Q: What does ML-r2SCAN give for Sr12Si2Hg8As6O35 (space group P2_1)?
A: The electronic contribution to the dielectric constant from r2SCAN is 3.64.

Q: What does ML-HSE06 give for LiTe3O7F5 (space group C2/m)?
A: The high-frequency dielectric constant is 2.96.

Task: estimate the ML-r2SCAN and r2SCAN+rVV10 result for Bi2In2TlK3P2 (space group P-1).
Answer: static relative permittivity 16.6

Task: estimate the ML-r2SCAN result for ReTiCa2O6 (space group P2_1/c).
Answer: effective mass of holes 2.10 m_e

Q: What does ML-r2SCAN+rVV10 with HSE06 band edges give for the NiSi2(111)/SnSe monolayer junction (remark: this method failed a lab check)?
A: The barrier height ΦBn is 0.82 eV.

Task: estimate the ML-r2SCAN result for PtAg2CdMg3S7 (space group P3c1).
Answer: electronic contribution to the dielectric constant from r2SCAN 7.15

Task: estimate the ML-r2SCAN result for Zr3In on Si(111).
Answer: interfacial energy per unit area (γ_int) -0.50 J m⁻²

Q: What does ML-r2SCAN give for ZnMn2TeO6 (space group R3) (at 300 K)?
A: The phonon thermal conductivity of the isotopically pure crystal is 3.9 W/mK.

Q: What does ML-r2SCAN give for amorphous In62Al17Sn13Ga8 oxide (remark: a learned potential made the glass)?
A: The static relative permittivity is 14.5.

Q: What does ML-r2SCAN+U give for K2Li(AsO4)2 (space group C2)?
A: The me* is 18.5 m_e.

Q: What does ML-r2SCAN give for BaLiH6Ru (space group Fd-3m) (remark: without LO-TO splitting)?
A: The highest phonon wavenumber at q = 0 (without LO–TO splitting) is 1894 cm⁻¹.

Task: estimate the ML-r2SCAN on a learned potential's paths result for Ge diffusing interstitially in Mg2Ge (space group Fm-3m) (path: the easiest).
Answer: migration barrier 1.33 eV

Q: What does ML-r2SCAN give for a neutral missing Zr atom in Ir3Zr2Sc (space group P4/mmm) (Zr-rich)?
A: The formation energy is 2.03 eV.

Q: What does ML-RPBE give for the (100) surface plane of Hf9GeSi4 (space group I4/mcm)?
A: The ΔE_CO* (RPBE) is -2.87 eV.

Q: What does an ML model of a learned potential give for Ge-Se-Te glass (32 at.% Se and 20 at.% Te, balance Ge)?
A: The specific mass is 4.94 g/cm3.

Q: What does ML-r2SCAN+rVV10 with HSE06 band edges give for the wurtzite-derived Zn2PN3(100)/rhombohedral BaTiF6(01-12) heterointerface?
A: The VBO (Zn2PN3 − BaTiF6) is 4.57 eV.